Estimates from a network trained on simulations

Rb2KAlAs2 (No. 72)
functional: ML-r2SCAN+rVV10
vibrational free energy at 298 K: -48 meV/atom

Cr4O7 (No. 2)
functional: ML-r2SCAN+U
vibrational free energy at 298 K: 60 meV/atom

Gd3GaO6 (No. 200)
functional: ML-r2SCAN+U
vibrational free energy at 298 K: 25 meV/atom

MgHf(AsO4)2 (C2/m)
functional: ML-r2SCAN meta-GGA
vibrational free energy at 298 K: 50 meV/atom

La7Pd3 (No. 65)
functional: ML-r2SCAN meta-GGA
vibrational free energy at 298 K: -83 meV/atom

Ca3LaScS6 (No. 167)
functional: ML-r2SCAN+rVV10
vibrational free energy at 298 K: -11 meV/atom

ZnIn2HfN4 (No. 121)
functional: ML-r2SCAN meta-GGA
vibrational free energy at 298 K: 31 meV/atom

Mn4Cr2SbAsO12 (No. 2)
functional: ML-r2SCAN+U
vibrational free energy at 298 K: 46 meV/atom

VInGaPO8 (Pnma)
functional: ML-r2SCAN+U
vibrational free energy at 298 K: 59 meV/atom

KPbS3 (No. 36)
functional: ML-r2SCAN+rVV10
vibrational free energy at 298 K: -40 meV/atom

Mg2Ni3O5 (No. 71)
functional: ML-r2SCAN+U
vibrational free energy at 298 K: 46 meV/atom

manganese disilicide (MnSi2) (No. 64)
functional: ML-r2SCAN meta-GGA
vibrational free energy at 298 K: 34 meV/atom

Y8Zr3Tc3O24 (No. 1)
functional: ML-r2SCAN meta-GGA
vibrational free energy at 298 K: 39 meV/atom

Au3SbTe4 (I-42m)
functional: ML-r2SCAN meta-GGA
vibrational free energy at 298 K: -77 meV/atom

ZnBeO2 (Pm)
functional: ML-r2SCAN meta-GGA
vibrational free energy at 298 K: 67 meV/atom

TiF3 (P321)
functional: ML-r2SCAN meta-GGA
vibrational free energy at 298 K: 21 meV/atom